Note: every value here is a machine-learned estimate of the named method's result; none was calculated or measured. Some random noise has been added.

For reference, the ML-estimated DFT (r2SCAN) best-site segregation energy for In on a host lattice site placed at the CuAl (relaxed from COD 9017528)-on-Si(111) interface (remark: an idealized interface) is -1.9 eV.
System: substitutional As on the Al site adjacent to substitutional Bi on the O site in theta-Al₂O₃; functional: ML-estimated hybrid DFT (HSE06); binding energy (positive if they attract) (between neutral defects): 4.74 eV.
The ML-estimated hybrid DFT (HSE06) data give the pair binding energy (energy released on pairing) for neutral pair from neutral constituents for the sodium–scandium complex (Na(Si)–Sc(i)) in ZrSiO4 (zirconium(IV) silicate) (I41/amd) as about 9.7 eV.
In this work, the binding energy (positive if they attract) (between neutral defects) for the antimony–bromine complex (Sb_{O}–Br_{O}) in tetragonal SnO at the ML-estimated hybrid DFT (HSE06) level is 0.68 eV.
The ML-estimated hybrid DFT (HSE06) functional places the association energy (neutral pair from neutral constituents, > 0 is attractive) for the complex formed by an interstitial Au atom and an interstitial Ag atom (Au_i–Ag_i) in beta-silicon nitride at about 2.69 eV.
Result for the W/Si(001) heterointerface hosting the H_i defect (remark: an idealized interface), ML-estimated DFT (r2SCAN) level, dopant segregation energy: about -0.71 eV.
Using ML-estimated hybrid DFT (HSE06), we find that the E<sub>b</sub> for neutral pair from neutral constituents (positive = bound) for a complex of a W substitutional on Si and a Se substitutional on Si in zinc-blende Si<sub>0.5</sub>Ge<sub>0.5</sub> (compositionally ordered alloy) is 1.6 eV.
We consider a pair made of Pd replacing Sr and Y replacing Sr in tetragonal strontium titanium oxide, for which the ML-estimated hybrid DFT (HSE06) association energy for neutral defects (positive means attraction) is about 0.8 eV.
Checked the ML-estimated hybrid DFT (HSE06) binding energy (positive if they attract) (between neutral defects) for Al on Ge's site next to interstitial vanadium in diamond-cubic Ge (Fd-3m) and got 1.3 eV.
The ML-estimated r2SCAN+rVV10 data give the work of separation (relaxed separated slabs minus the joined interface, per unit area, with the impurity on its preferred side) for a film of Al(001) on TaSi2(11-21) (C40 structure) with 4.3 atoms of B per square nanometre at the interface (remark: this method has passed no lab check, and failed one on pairs that react) as 2.4 J m-2.
Result for the B_Si substitutional defect at an interface site in the Yb/Si(110) stack (remark: an idealized interface), ML-estimated DFT (r2SCAN) level, dopant segregation energy (positive if the dopant prefers the semiconductor interior to every interface site): about -0.97 eV.
In ML-estimated DFT (r2SCAN), the segregation energy associated with a single Fe interstitial at the boundary between Si(111) and a film of Zn (remark: an idealized interface) is -2.13 eV.
The ML-estimated DFT (r2SCAN) functional places the segregation energy (dopant energy at the best interface site minus that inside the semiconductor) for the Yb/Si(110) heterointerface hosting the Se-on-Si substitution (remark: an idealized interface) at -2.58 eV.
This section concerns a H_i-Nb_Si pair in zinc-blende SiGe (an ordered alloy), whose complex binding energy (energy cost of separating the pair) for neutral pair from neutral constituents in ML-estimated hybrid DFT (HSE06) is 1.6 eV.
